Machine-learning estimates, not calculations

| Crystal | Method | Ideal work of separation (W_sep) [J/m²] |
|---|---|---|
| Pm-3m MgAu(100) on P63/mmc Pr(0001) | ML-predicted r2SCAN+rVV10 | 2.53 |
| Pmn21 Ag3PSe4(010) on P-3m1 La2O2S(0001) | ML-predicted r2SCAN+rVV10 | 0.57 |
| TiAl(001)/Pd₂₀Te₇(11-20) | ML-predicted r2SCAN+rVV10 | 3.98 |
| Pd(100)/TaO₂(110) | ML-predicted r2SCAN+rVV10 | 2.1 |